Estimated by a model fitted to DFT

formula	functional	remark	result
cubic Ir(110) grown on orthorhombic Y4C5(010)	ML-predicted r2SCAN+rVV10	-	separation work 5.13 J m⁻²
TaN(10-11) (P-6m2) grown on orthorhombic WP2(010)	ML-predicted r2SCAN+rVV10	-	separation work 2.94 J m⁻²
tetragonal HfH2(112) grown on tetragonal TaP(103)	ML-predicted r2SCAN+rVV10	-	separation work 2.62 J m⁻²
body-centered cubic Mo(100) grown on rutile-type IrO2(101)	ML-predicted r2SCAN+rVV10	-	separation work 4.57 J m⁻²
trigonal NiTe2(0001) grown on cubic PrH2(110)	ML-predicted r2SCAN+rVV10	-	separation work 1.32 J m⁻²
Pm-3m YMg(100) on Fm-3m RbBr(100)	ML-predicted r2SCAN+rVV10	this method failed a lab check: work of separation	separation work 0.32 J m⁻²
trigonal Co2AlSi2(11-20) grown on cubic TiW(100) [bcc (100)]	ML-predicted r2SCAN+rVV10	-	separation work 3.8 J m⁻²
P4/nmm PbClF(001) on Pnma CsPbBr3(010)	ML-predicted r2SCAN+rVV10	-	separation work 0.33 J m⁻²
cubic VFeSb(100) grown on cubic CoAl2O4(100)	ML-predicted r2SCAN+rVV10	-	separation work 2.43 J m⁻²
tetragonal Ir3Si(001) grown on hexagonal Ru(10-11)	ML-predicted r2SCAN+rVV10	-	separation work 5.81 J m⁻²
cubic ScSe(100) grown on orthorhombic As2O5(100)	ML-predicted r2SCAN+rVV10	this method failed a lab check: work of separation	separation work 2.98 J m⁻²
zinc blende-structured SiC(110)–AgMg(110) interface	ML-predicted r2SCAN+rVV10	this method failed its lab check	ideal work of separation (W_sep) 2.02 J m⁻²
P21/m TaSe3(10-2) on Fm-3m Ag(110)	ML-predicted r2SCAN+rVV10	-	separation work 1.01 J m⁻²
hexagonal Tm(0001) grown on monoclinic TaSb2(20-1)	ML-predicted r2SCAN+rVV10	-	separation work 2.68 J m⁻²
tetragonal Ta4N5(001) grown on cubic MgAg(110)	ML-predicted r2SCAN+rVV10	-	separation work 1.65 J m⁻²
hexagonal ZrB2(0001) grown on cubic ScPd3(111)	ML-predicted r2SCAN+rVV10	-	separation work 4.49 J m⁻²